CsGdBeS3 (P2_1)
functional: ML-r²SCAN+rVV10
effective mass (holes): 1.36 m₀

Y2Nb2Ge2C (I4/mmm)
functional: ML-r²SCAN
shear modulus of elasticity: 67 GPa

VFe4CoSi5C3 (P4/mmm), Fe and V on each other's sites, charge: 0
functional: ML-r²SCAN
ΔE for site exchange of a nearby atom pair: 1.25 eV

1L-arsenene contacted by Nb(110)
functional: ML-r²SCAN+rVV10 with HSE06 band edges
remark: this method failed a lab check
E_c − E_F at the interface: 0.86 eV